Estimates, from a fitted model

# ML-estimated band gap [eV]; ML-estimated static dielectric constant; ML-estimated total thermal conductivity [W m⁻¹ K⁻¹]; ML-estimated Debye temperature [kelvins]
Ca3LaNb3O12 | 4.3 34 1.30 473
KSmGeS4 | 3.1 11 1.25 224
AsOs0.71Rh0.29S | 1.2 20 10.1 402
monoclinic Na4MgGe2Se5.98S0.02 [C2, no. 5] | 2.5 11 0.74 218
Cu2ZnSn0.32Si0.68S4 | 2.3 9 1.95 339
cubic Sr2YAsO6 [Fm-3m, no. 225] | 4.5 17 3.42 517
Ca2ZnMoO6 | 2.7 27 2.32 467
HfS0.2Se1.8 | 1.2 32 3.73 197
Ca3ErFe2Si2F21 | 4.7 6.4 1.53 403
GeP3HO9 | 6.5 5.5 3.33 415
Ca5TlGa6O15Br | 4.0 11 2.60 343
TlSmS3 | 1.9 19 0.98 209
CoTlS2 | 0.79 25 2.40 213
orthorhombic Cs3PdI5 [Pbca, no. 61] | 1.4 5.8 0.53 93.0
Ba1.724H2.447Br0.03Cl0.97 | 3.2 10 1.86 244
Sr0.8Ga0.2O | 4.5 13 2.91 406